Surrogate-model predictions

{"compound": "alpha-gallium mononitride", "system": "chlorine–oxygen defect pair (Cl_N–O_N)", "method": "estimated HSE06", "remark": "shallow levels aren't counted", "charge-state transition level (3+/1+) referenced to the VBM [eV]": 2.5}
{"compound": "rutile germanium(IV) oxide", "space_group": "P4_2/mnm, No. 136", "system": "carbon–silicon defect pair (C_O–Si_Ge)", "method": "estimated HSE06", "pair binding energy (positive means attraction) for neutral defects [eV]": 0.02}
{"compound": "4H-SiC", "space_group": "P63mc", "system": "interstitial N next to interstitial Na", "method": "estimated HSE06", "pair binding energy (positive means attraction) for EF at the CBM [eV]": 1.36}
{"compound": "InGaZnO4 (indium gallium zinc oxide)", "space_group": "P2/m, No. 10", "system": "aluminum–zinc defect pair (Al_Zn–Zn_Ga), an ordered alloy", "method": "ML-predicted HSE06", "pair binding energy (positive means attraction) for Al_Zn[1+] + Zn_Ga[0] ⇌ (Al_Zn-Zn_Ga)[1+] [eV]": 0.1}
{"compound": "alpha-quartz silicon(IV) oxide", "system": "vacancy–potassium defect pair (V_Si–K_i)", "method": "surrogate HSE06", "pair binding energy (positive means attraction) for neutral defects [eV]": 6.55}
{"compound": "h-boron nitride", "space_group": "P6_3/mmc, No. 194", "system": "nitrogen–phosphorus defect pair (N_B–P_N)", "method": "estimated HSE06", "remark": "shallow levels aren't counted", "charge-state transition level (0/1-) referenced to the VBM [eV]": 4.42}
{"compound": "monoclinic HfO2", "space_group": "P21/c", "system": "vacancy of Hf next to interstitial Ni", "method": "estimated HSE06", "remark": "shallow levels aren't counted", "charge-state transition level (2+/1+) referenced to the VBM [eV]": 0.94}
{"compound": "zinc-blende gallium monoarsenide", "space_group": "F-43m, No. 216", "system": "tantalum–vacancy defect pair (Ta_Ga–V_Ga)", "method": "ML-estimated HSE06", "pair binding energy (positive means attraction) for neutral defects [eV]": 2.21}
{"compound": "alpha-aluminum(III) oxide", "space_group": "R-3c, No. 167", "system": "zirconium–fluorine defect pair (Zr_Al–F_i)", "method": "estimated HSE06", "remark": "shallow levels aren't counted", "charge-state transition level (1+/0) referenced to the VBM [eV]": 1.22}
{"compound": "β-gallium sesquioxide", "space_group": "C2/m, No. 12", "system": "sulfur–strontium defect pair (S_O–Sr_Ga)", "method": "ML-estimated HSE06", "pair binding energy (positive means attraction) for Fermi level at the host's own trapped hole's level [eV]": 1.13}
{"compound": "CaF2", "space_group": "Fm-3m", "system": "As on F's site next to Hf on Ca's site", "method": "ML-predicted HSE06", "remark": "shallow levels aren't counted", "charge-state transition level (1+/0) under the CBM [eV]": 4.67}
{"compound": "monoclinic zirconium(IV) oxide", "space_group": "P2_1/c, No. 14", "system": "calcium–iron defect pair (Ca_Zr–Fe_Zr)", "method": "estimated HSE06", "pair binding energy (positive means attraction) for neutral defects [eV]": 0.73}
{"compound": "cubic yttrium sesquioxide", "system": "vacancy–nickel defect pair (V_O–Ni_i)", "method": "ML-predicted HSE06", "pair binding energy (positive means attraction) for V_O[2+] + Ni_i[1+] ⇌ (V_O-Ni_i)[3+] [eV]": -0.33}
{"compound": "elemental silicon-I", "system": "chromium–oxygen defect pair (Cr_i–O_i)", "method": "estimated HSE06", "pair binding energy (positive means attraction) for Cr_i[0] + O_i[0] ⇌ (Cr_i-O_i)[0] [eV]": 0.55}
{"compound": "zinc-blende SiGe", "space_group": "F-43m", "system": "F on Si's site next to Sb on Si's site, an ordered alloy", "method": "ML-HSE06", "pair binding energy (positive means attraction) for F_Si[1-] + Sb_Si[1+] + e⁻ ⇌ (F_Si-Sb_Si)[1-] [eV]": 0.94}
{"compound": "wurtzite zinc monoxide", "system": "fluorine–zinc defect pair (F_O–Zn_i)", "method": "ML-estimated HSE06", "remark": "shallow levels aren't counted", "charge-state transition level (3+/1+) referenced to the VBM [eV]": 2.13}